Approximate values from a learned model for possibly hypothetical materials (not simulated directly)

formula	symmetry	system	method	remark	result
Sn	Fd-3m	dilute Mn solute	ML-r2SCAN	-	heat of solution from its element 1.18 eV
junction between β-Al0.5In0.5GaO3 and β-Ga2O3, pseudomorphic on β-Al0.75Ga1.25O3(010)	-	-	an ML model of a dielectric-dependent hybrid+SOC	this method failed a lab check	electron barrier from the first layer into the second 0.18 eV
monolayer WS2 on Nb(110)	-	-	ML-r²SCAN+rVV10 with HSE06 band edges	this method failed a lab check	electron barrier 0.78 eV
Ge3N4	P21/c	-	ML-TASK	-	predicted band gap 3.20 eV